Machine-learning estimates, not calculations

Compound	Method	Remark	Work of separation [J m⁻²]
beryllium oxide (112̄0)/tantalum oxynitride (111̄) stack	ML-estimated r2SCAN+rVV10	-	0.98
β-Co (110)/Sc₃InN (110) stack	ML-estimated r2SCAN+rVV10	-	3.25
Cmcm CrB(111) on Fm-3m LiI(100)	ML-estimated r2SCAN+rVV10	this method failed a lab check: work of separation	0.53
indium monosulfide (010)/RbHoS₂ (0001) stack	ML-estimated r2SCAN+rVV10	-	0.3
calcium sulfide (100)/SrCaSi (001) stack	ML-estimated r2SCAN+rVV10	-	0.69
P63/mmc Hf(10-11) on Im-3m Cs(110)	ML-estimated r2SCAN+rVV10	-	0.75
body-centered cubic tungsten (100)/HoRh (110) stack	ML-estimated r2SCAN+rVV10	-	3.96
Zr₅Al₃C (101̄0)/lithium hydride (100) stack	ML-estimated r2SCAN+rVV10	this method failed a lab check: work of separation	0.95
hexagonal yttrium disilicide (112̄0)/PtAl (100) stack	ML-estimated r2SCAN+rVV10	-	2.07
niobium phosphide (103)/aluminum diboride (0001) stack	ML-estimated r2SCAN+rVV10	-	2.57
Sr₂GeSe₄ (010)/cesium auride (110) stack	ML-estimated r2SCAN+rVV10	-	0.6
ThGe (100)/strontium selenide (100) stack	ML-estimated r2SCAN+rVV10	this method failed a lab check: work of separation	1.33
R-3m NaHoS2(0001) on P-3m1 Ge2As2Te5(0001)	ML-estimated r2SCAN+rVV10	-	0.32
Pm-3m NiAl(111) on P42/mnm IrO2(100)	ML-estimated r2SCAN+rVV10	-	3.89
Pm-3m SrHg(111) on P63/mmc BaNiO3(10-10)	ML-estimated r2SCAN+rVV10	this method failed a lab check: work of separation	2.02
V₂B₃ (010)/V₃B₄ (110) stack	ML-estimated r2SCAN+rVV10	-	5.42